# Output of a DFT surrogate for known or invented materials

Task: estimate the ML-r²SCAN+U and HSE06 result for triclinic SrCa₂MoO₆ [P1, no. 1].
Answer: ε(0) 16.7

Task: estimate the ML-r²SCANh result for rhombohedral Na₂CN₂ [R3̄m, no. 166].
Answer: ε(0) 5.49

Q: What does ML-DFT-r2SCAN give for cubic Ba₄Si₂Te₂Se₅ [I4̄3m, no. 217]?
A: The ε(0) is 12.2.

Q: What does ML-r²SCAN+U, with HSE06's ε∞ give for orthorhombic Zr₄Ti₃MnNb₄O₂₄ [P222₁, no. 17]?
A: The ε(0) is 34.9.